Estimates, from a fitted model

# ML-estimated bulk modulus [GPa]; ML-estimated coefficient of linear thermal expansion [10⁻⁶/K]; ML-estimated average volume per atom [Å^3]; ML-estimated melting point [K]
MoAu, 218 8.9 16.14 1828
Fe0.9Co0.1, 157 11.6 11.85 1692
CaGe12Ru4, 129 11.4 17.14 1349
H4PbSO6 [C2/c], 35.7 20.8 10.82 678
CsTiTe3, 19.5 27.0 35.4 1065
BeFeH4, 74 17.4 6.50 770
YV3O9, 60 6.2 14.09 1267
As2Ca2O2S3 [C2/m, no. 12], 40.5 16.2 20.0 1045